Learned estimates of DFT results for real and hypothetical materials:

SiGeSb2 (space group No. 146) by ML-r²SCAN+rVV10 -> lattice vibrational free energy at 100 K 25.2 meV per atom
LiInO2 (lithium indium oxide) (space group No. 166) by ML-r²SCAN -> lattice vibrational free energy at 100 K 56.1 meV per atom
CaNb3O6 (space group No. 71) by ML-r²SCAN -> lattice vibrational free energy at 100 K 63.7 meV per atom
MnAlF5 (space group No. 15) by ML-r²SCAN+U -> lattice vibrational free energy at 100 K 57.8 meV per atom
HgBeO2 (space group No. 33) by ML-r²SCAN -> lattice vibrational free energy at 100 K 69.7 meV per atom
VGe2S6 (space group No. 1) by ML-r²SCAN+rVV10 -> lattice vibrational free energy at 100 K 41.6 meV per atom
LiYP4O12 (lithium yttrium polyphosphate) (space group No. 15) by ML-r²SCAN -> lattice vibrational free energy at 100 K 97.7 meV per atom
Ba2HfGeO6 (space group No. 99) by ML-r²SCAN -> lattice vibrational free energy at 100 K 55.6 meV per atom
Sc2Co3Hg6Sb3O21 (space group No. 12) by ML-r²SCAN+U -> lattice vibrational free energy at 100 K 57.9 meV per atom
LaYScSbO7 (space group Imma) by ML-r²SCAN -> lattice vibrational free energy at 100 K 62.2 meV per atom
Sr2EuNbO6 (space group No. 15) by ML-r²SCAN -> lattice vibrational free energy at 100 K 50.9 meV per atom
Rb2SrNb6Cl18 (space group No. 148) by ML-r²SCAN -> lattice vibrational free energy at 100 K 29.4 meV per atom
Mg3(BO3)Cl3 (space group No. 176) by ML-r²SCAN -> lattice vibrational free energy at 100 K 69.5 meV per atom
Ra2CuB6O12 (space group No. 12) by ML-r²SCAN -> lattice vibrational free energy at 100 K 104.3 meV per atom
BaY2NiB2O8 (space group No. 20) by ML-r²SCAN+U -> lattice vibrational free energy at 100 K 80.6 meV per atom
PtAu2ZrO5 (space group No. 166) by ML-r²SCAN -> lattice vibrational free energy at 100 K 56.4 meV per atom
Sr2CuHgO4 (space group P4/mmm) by ML-r²SCAN -> lattice vibrational free energy at 100 K 43.7 meV per atom
GeTi3N4 (space group Pm-3m) by ML-r²SCAN -> lattice vibrational free energy at 100 K 61.7 meV per atom
Sr3Sn2Se5 (space group No. 5) by ML-r²SCAN+rVV10 -> lattice vibrational free energy at 100 K 12.2 meV per atom
Ba2Sc3NiB2O10 (space group No. 12) by ML-r²SCAN -> lattice vibrational free energy at 100 K 75.7 meV per atom
Cu4InGe (space group P-1) by ML-r²SCAN -> lattice vibrational free energy at 100 K 20.4 meV per atom
Ca2NF (calcium nitride fluoride) (space group No. 166) by ML-r²SCAN -> lattice vibrational free energy at 100 K 46.5 meV per atom
Sr2SnO4 (strontium orthostannate) (space group No. 189) by ML-r²SCAN+rVV10 -> lattice vibrational free energy at 100 K 52.2 meV per atom
Ba2V2O7 (barium pyrovanadate) (space group No. 2) by ML-r²SCAN+U -> lattice vibrational free energy at 100 K 62.7 meV per atom